# Output of a DFT surrogate for possibly hypothetical materials (not simulated directly)

Crystal	Space group	Functional	Electron effective mass m* [m0]
orthorhombic MgAu2O4	No. 62	ML-DFT-r2SCAN	1.40
cubic Fe2Cu2NiF12	No. 205	ML-DFT-r2SCAN	17.2
monoclinic LiInGeMo2O10	No. 15	ML-DFT-r2SCAN	3.1
Ba4BiNp3O12	C2/m	ML-DFT-r2SCAN	8.6
trigonal NaLiPaCl6	No. 163	ML-r2SCAN+rVV10	37
tetragonal Ba3Pr2F12	No. 127	ML-DFT-r2SCAN	1.96
BaGa2O4	P6322	ML-DFT-r2SCAN	0.39
Ti3Cr3Si2O12	P1	ML-r2SCAN+U	11.4
CsSb2F7	C2/c	ML-DFT-r2SCAN	1.74
monoclinic ZnAl2VO6	No. 15	ML-r2SCAN+U	8.3
Ga2SnTe4	I422	ML-DFT-r2SCAN	0.261
tetragonal LiV4O4F	No. 87	ML-r2SCAN+U	1.39
orthorhombic ScCr3Sb4S12	No. 33	ML-r2SCAN+rVV10, without spin-orbit coupling, over all directions	2.05
monoclinic BiSnF5	No. 7	ML-r2SCAN+rVV10	1.07
rhombohedral TiMo(PO4)3	No. 161	ML-r2SCAN+U	6.0
triclinic Bi12FeTa3O28	No. 1	ML-DFT-r2SCAN	8.2